Properties predicted by machine learning for real and hypothetical materials (not first-principles results)

formula, symmetry, functional, mean longitudinal polar phonon [meV]
Br6CaNa4, #167, ML-r2SCAN+rVV10 and r2SCAN, 24.1
O22Sb6SeSr6, #82, ML-r2SCAN, 46.0
TiAs2S6, Fdd2, ML-r2SCAN, 35.1
KBr3, Pnma, ML-r2SCAN+rVV10 and r2SCAN, 16.2
CsH3Si, #62, ML-r2SCAN, 27.1
BaKO4Ta, #107, ML-r2SCAN, 63.6
Cu2PbGeS4, I-42m, ML-r2SCAN, 19.5
Br3Cd2Te, #14, ML-r2SCAN, 14.2
Ba3MgGe2O8, P-3, ML-r2SCAN, 42.7
MgZnO2, P3m1, ML-r2SCAN, 76.5
ordered CdSe0.2S0.8, #160, ML-r2SCAN+rVV10 and r2SCAN, 33.8
AlAuSe3, #40, ML-r2SCAN+rVV10 and r2SCAN, 32.2
O6Sc3Sm, #15, ML-r2SCAN, 73.1
ScH2Se4ClO9, P21/m, ML-r2SCAN, 55.6
Al2Te2Se, Cc, ML-r2SCAN+rVV10 and r2SCAN, 32.7
La2MoO8Si, #82, ML-r2SCAN, 55.7
Ge3Hg6Mg8Se21Zn, #166, ML-r2SCAN, 22.0
In2PbTe4Th, #10, ML-r2SCAN+rVV10 and r2SCAN, 14.0
BeP2Sn, #33, ML-r2SCAN, 42.5
CrBi2PbSe2S2, Pba2, ML-r2SCAN, 17.9
AgF6MgY, #9, ML-r2SCAN, 43.7
Ca2S7V2, #23, ML-r2SCAN, 25.1
Ba2Ge2HfO8, #100, ML-r2SCAN, 44.3
AcIO8Tc2, #164, ML-r2SCAN, 33.0